Y2Co10Cu4Te8Ru3 in P3; ML-DFT-r2SCAN; interband ε2 (1 eV): 21.6
triclinic Cu9Ru5V6Zr6 in P-1; ML-DFT-r2SCAN; interband ε2 (1 eV): 47.7
monoclinic IrMn2Sn in P2_1/m; ML-DFT-r2SCAN; interband ε2 (1 eV): 30.4
orthorhombic Mg18Ru6Si2Ta9Ti16 in Cmmm; ML-DFT-r2SCAN; interband ε2 (1 eV): 43.3
orthorhombic Au6SnY4Zn in Pmm2; ML-DFT-r2SCAN; interband ε2 (1 eV): 32.8
Co6Sb2Ru3W in I-42m; ML-DFT-r2SCAN; interband ε2 (1 eV): 41.8
hexagonal RuSc6Sn2 in P-62m; ML-DFT-r2SCAN; interband ε2 (1 eV): 33.3
La2MgCo in R3m; ML-r²SCAN+rVV10; interband ε2 (1 eV): 37.6
orthorhombic AgHf4N2 in Cmcm; ML-DFT-r2SCAN; interband ε2 (1 eV): 28.9
Sr2Ca6SnPd2 in P41; ML-DFT-r2SCAN; interband ε2 (1 eV): 30.8
orthorhombic Mn3Pd7Rh2Sn in Pmmn; ML-DFT-r2SCAN; interband ε2 (1 eV): 41.8
rhombohedral AlLa2Pd3 in R-3m; ML-DFT-r2SCAN; interband ε2 (1 eV): 38.0
tetragonal Co5IrZr in P4/mmm; ML-DFT-r2SCAN; interband ε2 (1 eV): 42.2
monoclinic AuGa2In2IrLaZr in C2; ML-DFT-r2SCAN; interband ε2 (1 eV): 30.0
tetragonal NiRh9Ta2 in P4/mmm; ML-DFT-r2SCAN; interband ε2 (1 eV): 64
orthorhombic Cu3MnZn in Cmcm; ML-DFT-r2SCAN; interband ε2 (1 eV): 27.3
rhombohedral InSiU3 in R-3m; ML-DFT-r2SCAN; interband ε2 (1 eV): 44.9
monoclinic AsBa6Cl3S2 in C2/m; ML-r²SCAN+rVV10; interband ε2 (1 eV): 0.331
trigonal Ge3MnPr in P3m1; ML-DFT-r2SCAN; interband ε2 (1 eV): 34.1
tetragonal Cd4Mn2Y in I4/mmm; ML-DFT-r2SCAN; interband ε2 (1 eV): 34.1
HfRu2 in C2/m; ML-DFT-r2SCAN; interband ε2 (1 eV): 48.2
orthorhombic C2ReS2 in Pnma; ML-DFT-r2SCAN; interband ε2 (1 eV): 2.71
tetragonal ordered RuGe0.5Si0.5 in P4/mmm; ML-DFT-r2SCAN; interband ε2 (1 eV): 12.6
tetragonal GaMn2Sm2 in P4/mbm; ML-DFT-r2SCAN; interband ε2 (1 eV): 35.9
orthorhombic FeMg4Y in Pmma; ML-DFT-r2SCAN; interband ε2 (1 eV): 39.7
orthorhombic Al5Pt3S2 in Ibam; ML-DFT-r2SCAN; interband ε2 (1 eV): 26.9
tetragonal Ir4Rh2Sb6Tb3 in P4/mmm; ML-DFT-r2SCAN; interband ε2 (1 eV): 26.0
tetragonal ordered Ba0.75Sr0.2Ca0.05 in P4/mmm; ML-DFT-r2SCAN; interband ε2 (1 eV): 23.8
orthorhombic AgPdPt6 in Amm2; ML-DFT-r2SCAN; interband ε2 (1 eV): 54.4
tetragonal Ir3LaP in I4mm; ML-DFT-r2SCAN; interband ε2 (1 eV): 40.3
cubic Fe17Tc12 in I-43m; ML-DFT-r2SCAN; interband ε2 (1 eV): 60
orthorhombic AgInMg6Rh2Sn2 in Pmm2; ML-r²SCAN+rVV10; interband ε2 (1 eV): 29.6